ML estimates.

ML-HSE06 + SOC predicts that In0.5625Ga0.4375As/GaAs0.0625Sb0.9375 on GaSb(001) (remark: this method failed a lab check) has an electron barrier from the first layer into the second layer of 0.73 eV.
ML-HSE06 + SOC gives Si0.5Ge0.5/Si0.09375Ge0.78125Sn0.125 on Si0.875Ge0.125(001) (remark: this method failed a lab check) an electron barrier from the first layer into the second layer of 0.05 eV.
ML-HSE06 + SOC gives In0.625Al0.375As0.3125P0.6875/Al0.5625Ga0.4375As on In0.1875Ga0.8125P(001) (remark: this method failed a lab check) an electron barrier from the first layer into the second layer of 0.10 eV.
ML-HSE06 + SOC gives InGaAs (62.5% In)/InAlAs (18.75% In) grown on InAs(001) (remark: this method failed a lab check) an electron barrier from the first layer into the second layer of 0.90 eV.
ML-HSE06 + SOC gives MgSTe (25% Te)/GaAsP (18.75% P) grown on GaAs(001) (remark: this method failed a lab check) an electron barrier from the first layer into the second layer of -0.41 eV.
ML-HSE06 + SOC gives In0.875Al0.125P0.9375Sb0.0625/In0.3125Ga0.6875As0.5Sb0.5 grown on InP(001) (remark: this method failed a lab check) an electron barrier from the first layer into the second layer of -0.08 eV.
ML-HSE06 + SOC predicts that InGaAs (56.25% In)/InAlSb (18.75% In) grown on InP(001) (remark: this method failed a lab check) has an electron barrier from the first layer into the second layer of 0.85 eV.
ML-HSE06 + SOC gives GaAs/AlGaAs (37.5% Al) grown on InP(001) (remark: this method failed a lab check) an electron barrier from the first layer into the second layer of 0.33 eV.
ML-HSE06 + SOC predicts that ZnS/HgZnS (25% Hg) grown on In0.5Ga0.5As(110) (remark: this method failed a lab check) has an electron barrier from the first layer into the second layer of -0.47 eV.
ML-HSE06 + SOC gives ZnCdSe (37.5% Zn)/ZnMgSe (56.25% Zn) grown on GaSb(001) (remark: this method failed a lab check) an electron barrier from the first layer into the second layer of 0.65 eV.
ML-HSE06 + SOC gives In0.8125Ga0.1875As0.375P0.625/In0.3125Ga0.6875As on InP(001) (remark: this method failed a lab check) an electron barrier from the first layer into the second layer of -0.14 eV.
ML-HSE06 + SOC gives InGaAs (37.5% In)/Cd0.5Mg0.5S0.3125Se0.6875 grown on GaAs0.5P0.5(110) (remark: this method failed a lab check) an electron barrier from the first layer into the second layer of 0.00 eV.
ML-HSE06 + SOC gives In0.5Ga0.5As/In0.375Al0.625As on InP(110) (remark: this method failed a lab check) an electron barrier from the first layer into the second layer of 0.63 eV.
ML-HSE06 + SOC gives InAsP (62.5% P)/ZnSTe (68.75% Te) grown on InP0.9375Sb0.0625(001) (remark: this method failed a lab check) an electron barrier from the first layer into the second layer of 0.81 eV.
ML-HSE06 + SOC predicts that InAlP (25% In)/Al0.875Ga0.125As0.6875Sb0.3125 grown on Al0.125Ga0.875As(001) (remark: this method failed a lab check) has an electron barrier from the first layer into the second layer of 0.22 eV.
ML-HSE06 + SOC gives GaAs/In0.625Ga0.375As on Ge(001) (remark: this method failed a lab check) an electron barrier from the first layer into the second layer of -0.46 eV.
ML-HSE06 + SOC predicts that SiGe (96.875% Ge)/SiGe (81.25% Ge) grown on InP(001) (remark: this method failed a lab check) has an electron barrier from the first layer into the second layer of 0.06 eV.
ML-HSE06 + SOC predicts that Ge/In0.0625Ga0.9375P0.6875Sb0.3125 grown on Si(001) (remark: this method failed a lab check) has an electron barrier from the first layer into the second layer of 0.07 eV.
ML-HSE06 + SOC predicts that In0.25Ga0.75As/In0.6875Ga0.3125As0.3125P0.6875 on In0.9375Ga0.0625P(001) (remark: this method failed a lab check) has an electron barrier from the first layer into the second layer of 0.16 eV.
ML-HSE06 + SOC gives In0.6875Al0.0625Ga0.25As/ZnSeTe (50% Te) grown on AlAs0.75Sb0.25(001) (remark: this method failed a lab check) an electron barrier from the first layer into the second layer of 0.95 eV.
ML-HSE06 + SOC predicts that InP/Zn0.125Cd0.25Mg0.625S on Si0.875Ge0.125(001) (remark: this method failed a lab check) has an electron barrier from the first layer into the second layer of 0.33 eV.
ML-HSE06 + SOC gives In0.375Al0.1875Ga0.4375Sb/In0.625Al0.375As0.75Sb0.25 grown on Ge(001) (remark: this method failed a lab check) an electron barrier from the first layer into the second layer of -0.12 eV.
ML-HSE06 + SOC gives Al0.375Ga0.625As0.875P0.125/SiGe (40.625% Ge) grown on GaAs(110) (remark: this method failed a lab check) an electron barrier from the first layer into the second layer of -0.48 eV.
ML-HSE06 + SOC gives AlGaAs (93.75% Al)/In0.0625Al0.75Ga0.1875As0.3125P0.6875 grown on AlAs0.125P0.875(001) (remark: this method failed a lab check) an electron barrier from the first layer into the second layer of 0.00 eV.